ML estimates (not first-principles results).

formula	space group	functional	formation enthalpy [eV per atom]
Ti5Cu4O12	Ccce	ML-DFT (r2SCAN)	-2.46
La10Zn3Ga5Pt2Au	P31m	ML-DFT (r2SCAN)	-0.69
AgNi2GeTe2	P63/mmc	ML-DFT (r2SCAN)	-0.14
RbCrGeS3	P21/m	ML-r2SCAN+rVV10	-0.97
CaIr2InAs	P4/nmm	ML-DFT (r2SCAN)	-0.59
CaCuAuAl2	I-4m2	ML-DFT (r2SCAN)	-0.45
Sr2NiIn6	P-3m1	ML-DFT (r2SCAN)	-0.37
CsTlSe2	I4/mcm	ML-r2SCAN+rVV10	-0.85
Ba6Sr4NbAlO22	Fm-3m	ML-DFT-PBEsol	-2.23
C8H10Cu2F4N4O2	P21/c	ML-r2SCAN+rVV10	-0.58
Ba2Pb2Zr2CrSbO12	Pm	ML-DFT (r2SCAN)	-2.62
Cr2Pt9Mg	P4/mmm	ML-DFT (r2SCAN)	-0.43